crystal; space group; functional; result
Bi5In2Zn2Ca8Rb4; C2/m, #12; ML-HSE06; predicted band gap with spin-orbit coupling 0.24 eV
zirconium tantalum carbide ZrTa5C5; C2/m, #12; ML-r2SCAN; lowest plasmon 23.5 eV
PdGa3PaSrO10; C2/c, #15; ML-r2SCAN; electron density of states mass 10.6 m_e
Zn6MnK3CsIBr17; P-1, #2; ML-r2SCAN + SOC; valence spin splitting coefficient α 0.0000 eV Å